Within ML-r2SCAN, Pd3B on N-terminated diamond(001) is found to have an interface energy of 3.73 J/m².

LiIn2PTe2 in C2 was studied in ML-HSE06, where its estimated band gap equals 1.76 eV.

the PtGe₂/Cd₂SeTe(001) contact was studied in ML-r2SCAN, where its interface energy equals 0.73 J/m².

Sr₂Nb₂O₇(010)/Ge(110) was studied in ML-r²SCAN+rVV10 (remark: this method failed a lab check), where its work of separation equals 0.75 J/m².

Within ML-r²SCAN, from the Fermi surface, La₂CuIn in #225 is found to have a mean plasma frequency of 3.03 eV.

Au₆MoZn₅ in #65 was studied in ML-r2SCAN, where its resistivity at 300 K equals 30.2 μΩ cm.

The (11-2) face of monoclinic thulium oxide was studied in ML-r²SCAN+rVV10, where its surface energy equals 1.37 J/m².

Within ML-r2SCAN, a dilute Ag impurity in tin (Sn) in #141 is found to have a heat of solution from its element of 0.42 eV.

The (101) face of LiSrB₂ in #139 was studied in ML-r²SCAN+rVV10, where its work function equals 2.56 eV.

Within ML-r2SCAN, Hf₂Zr₆Sc₄Cu₃Ru in #11 is found to have a plasma frequency of 1.97 eV.

Cu₂ZnSiSe₃Te in #8 was studied in ML-r2SCAN, where its mean electron effective mass equals 0.143 electron masses.

amorphous Y68La19Si13 oxide was studied in ML-r2SCAN (remark: a learned potential made the glass), where its estimated gap with tail states equals 4.11 eV.

A neutral Lu vacancy in CsLu2CuS4 in Cmcm (Lu-rich) was studied in ML-r2SCAN, where its formation energy equals 7.28 eV.

LiCl(100)/BaO(100) was studied in ML-r²SCAN+rVV10 (remark: this method failed a lab check), where its work of separation equals 0.53 J/m².

Within ML-HSE06 + SOC, the interface of Al₀.₃₇₅Ga₀.₆₂₅As₀.₀₆₂₅Sb₀.₉₃₇₅ with Hg₀.₂₅Cd₀.₇₅Se, coherently strained to (001)-oriented GaSb (remark: this method failed a lab check) is found to have a hole barrier from the first layer into the second of 1.04 eV.

Within ML-HSE06, NaAlSe₂ in #138 is found to have an estimated band gap of 3.33 eV.